Estimates, from a fitted model

For each compound: ML-estimated Debye temperature [K]; ML-estimated highest phonon frequency [cm^-1]; ML-estimated hardness H [GPa]; ML-estimated average volume per atom [Å³]
GeIrO = 399, 581, 12.1, 13.48
ZrLa<sub>3</sub>P<sub>16</sub> = 350, 490, 5.6, 20.9
NbZrLiN<sub>3</sub> = 618, 683, 16.4, 10.71
KB<sub>3</sub>As<sub>2</sub>S<sub>10</sub> = 233, 814, 1.57, 22.2
rhombohedral Co<sub>2</sub>Ba<sub>3</sub>O<sub>6</sub> [#167] = 302, 611, 5.8, 15.45
LuV<sub>3</sub> = 239, 270, 3.56, 17.08
hexagonal Ru<sub>6</sub>LuZn<sub>6</sub> [#191] = 340, 304, 5.8, 14.89
Tm<sub>0.99</sub>Lu<sub>0.01</sub> = 197, 132, 0.499, 30.3
Nb0.95Ta0.05 = 267, 221, 1.09, 18.07
Ir<sub>0.91</sub>Pt<sub>0.09</sub>Te<sub>2</sub> = 202, 195, 2.40, 23.7
Mn<sub>2</sub>NbZn = 392, 286, 6.4, 14.55
RhBiMn<sub>2</sub> = 191, 220, 2.62, 17.17
orthorhombic CrMnB<sub>4</sub> [#55] = 867, 931, 19.3, 7.79
H6I3Se2SO3F3 = 151, 2467, 0.89, 18.27
W<sub>0.09</sub>Ta<sub>0.91</sub> = 266, 181, 2.44, 17.88
Ba<sub>0.25</sub>Ir<sub>2</sub>Pd<sub>0.75</sub> = 297, 232, 4.78, 16.16
MnTe<sub>6</sub>Pt<sub>6</sub> = 186, 211, 2.67, 22.3
Se<sub>3</sub>V<sub>2</sub> = 289, 305, 4.10, 18.57
rhombohedral MoGeTe<sub>3</sub> [#148] = 200, 323, 2.28, 27.0
DyMo<sub>2</sub>Ge<sub>2</sub>O = 369, 444, 7.5, 15.96
LaSb<sub>2</sub>Co = 277, 208, 3.68, 24.2
GeBi = 165, 169, 1.16, 26.9
cubic CoHoSb [#216] = 282, 223, 5.8, 20.2
PRh = 415, 440, 8.0, 13.83
CsPPbS<sub>6</sub> = 164, 612, 1.27, 27.8
AgTe2 = 167, 160, 1.41, 27.2
TbPbAg4 = 187, 176, 1.81, 20.5
PbNi<sub>2</sub>Nb = 173, 190, 2.88, 15.14
ZnNiEu<sub>4</sub> = 155, 156, 1.03, 31.5
MnMg<sub>5</sub>O<sub>6</sub> = 809, 532, 7.6, 9.74
Mo<sub>4</sub>Cl<sub>2</sub>Nb<sub>8</sub> = 306, 343, 5.2, 17.29
SiBi<sub>2</sub> = 138, 315, 1.33, 29.2